Approximate values: calculated results with some random noise added.

For reference, the approximate r²SCAN electron barrier from GaAs into Al0.5Ga0.5As for the interface of Al0.5Ga0.5As on GaAs(001) is 0.32 eV.
The interface separation energy that approximate r2SCAN+rVV10 assigns to Zr5Al3C (10-10) (P63/mcm)/La (0001) (P63/mmc) is about 1.93 J m⁻².
Based on approximate HSE06, the segregation energy relative to bulk silicon for tin substituted for germanium or silicon at the interface of Ge grown on Si(110) (1.59×10¹⁴ cm⁻²) is estimated at 0.00 eV.
At the approximate HSE06 level, the pair binding energy for (V_O–H_i)^2- from V_O^- + H_i^- (energy cost of separating the pair) for H_i–V_O in monoclinic hafnium oxide (P21/c) is about 0.6 eV.
Estimated hole barrier from Sb2AsS2 into GeTe for a Sb2AsS2 (20-1) (C2/m)/GeTe (100) (Fm-3m) stack (approximate r2SCAN+rVV10 with HSE06 band edges): -0.6 eV.
Applied to N migration by the vacancy mechanism in GeO2 (P42/mnm, rutile, on O's site, paired with a vacancy of O, charge +1), approximate HSE06 gives the energy of the highest saddle point for an impurity jump as about 2.5 eV.
Using approximate HSE06, we find that the pair binding energy for (Mg_Al–Zn_Al)^- from Mg_Al^- + Zn_Al^0 (energy cost of separating the pair) for Zn_Al–Mg_Al in aluminum nitride (AlN) is -0.07 eV.
[approximate r²SCAN] The impurity energy difference (AlN bulk minus GaN bulk) for Sn in place of Al or Ga at the interface of AlN on GaN(0001) (2.85×10¹⁴ per cm²) is 0.41 eV.
Method: approximate dielectric-dependent hybrid + spin-orbit coupling; property: hole barrier from KTaO3 into Ba0.5Sr0.5Hf0.5Sn0.5O3; structure: KTaO3/Ba0.5Sr0.5Hf0.5Sn0.5O3, strained to SrHfO3 (001); value: about 0.44 eV.
Checked the approximate r²SCAN E(0/+) - E_VBM for F_i–Sn_Si in low quartz (silica) (remark: Sn_Si–F_i(+1) can rearrange into a lower defect; Sn_Si–F_i can rearrange into a lower defect; the host may rearrange around Sn_Si–F_i(+1)) and got -0.33 eV.
Result for a GeO2 (110) (P42/mnm)/WS2 (0001) (P63/mmc) stack, approximate r2SCAN+rVV10 with HSE06 band edges level, hole barrier from GeO2 into WS2: about -4.26 eV.
Estimated interface separation energy for LaPt2 (111) (Fd-3m)/Pt3Ge (101) (I4/mcm) (approximate r2SCAN+rVV10): about 3.6 J m⁻².
We report the approximate HSE06 interface segregation energy with respect to a bulk-like site in GaAs for Bi incorporated on As or P sites at the In0.5Ga0.5P/GaAs(001) heterojunction interface (1.56×10¹⁴ cm⁻²) as 0.04 eV.
The value we adopt for the approximate HSE06 migration barrier in all three dimensions of interstitial In (In_i) diffusion in bixbyite yttrium oxide (+3 charge state) is 1.80 eV.
Here the E(0/+) - E_VBM for V_N–Sn_Ga in gallium nitride (GaN) is given by approximate r²SCAN as 1.95 eV.
For tin incorporated in the film on the silicon site surrounded by 7 titanium and 1 silicon atoms (site 7) in sample 15 of silicon contacted with amorphous Ti0.50Si0.50, the approximate r2SCAN (VASP, relaxed) ΔE_seg (bulk reference) is about -0.34 eV.
This section concerns InxGa1−xP (x = 0.3125)/Ge, strained to GaAs (110), whose hole barrier from In0.3125Ga0.6875P into Ge in approximate HSE06 + spin-orbit coupling is about -1.1 eV.
